Surrogate-model predictions

Task: estimate the ML-predicted hybrid DFT (HSE06) result for a defect pair of tungsten incorporated on the hafnium sublattice and an iron interstitial (W_Hf–Fe_i) in monoclinic HfO2 [No. 14] (remark: shallow levels aren't counted).
Answer: (0/-) acceptor level below the conduction band 1.03 eV

Task: estimate the ML-hybrid DFT (HSE06) result for a defect pair of beryllium incorporated on the aluminum sublattice and potassium incorporated on the aluminum sublattice (Be_Al–K_Al) in α-Al2O3 [No. 167] (remark: shallow levels aren't counted).
Answer: (-/2-) double acceptor level below the conduction band 5.79 eV

Q: What does ML-hybrid DFT (HSE06) give for a defect pair of boron incorporated on the silicon sublattice and a nitrogen interstitial (B_Si–N_i) in zinc blende SiC (remark: shallow levels aren't counted)?
A: The (2+/+) double donor level below the conduction band is 1.88 eV.